Neural-network predictions.

Crystal; Space group; Theory; Resistivity at 300 K [μΩ cm]
monoclinic TaSc2MgN4; P2/m, no. 10; ML-r2SCAN; 24.5
rhombohedral InHf2B; R-3m, no. 166; ML-r2SCAN; 20.5
orthorhombic NiB3; Pnma, no. 62; ML-PBEsol; 32.8
CdTi4N3; P63/mmc; ML-r2SCAN; 51
cubic Ga4Ir4Sr3; I-43m, no. 217; ML-r2SCAN; 87
ScCo2Si2; I4/mmm; ML-r2SCAN; 12.5
MgZr5N6; P-3m1; ML-PBEsol; 27.2
orthorhombic CoFe2B2; Immm, no. 71; ML-r2SCAN; 18.8
Sr5CuAgAu; P-4; ML-PBEsol; 40.7
triclinic Cu4MnSc5; P1, no. 1; ML-PBEsol with spin–orbit coupling; 68
tetragonal PdScGe; P4/m, no. 83; ML-r2SCAN; 67
rhombohedral GaZn7Ce2Li2Ba6; R3m, no. 160; ML-r2SCAN; 152
tetragonal Zn7Ag11Ni2; P4/mmm, no. 123; ML-r2SCAN; 6.9
rhombohedral CuNi3; R-3m, no. 166; ML-PBEsol; 2.72
cubic YbCaH4; Fm-3m, no. 225; ML-r2SCAN; 25.0
orthorhombic Cu8Hf4Ca3Ba; Fmm2, no. 42; ML-PBEsol with spin–orbit coupling; 57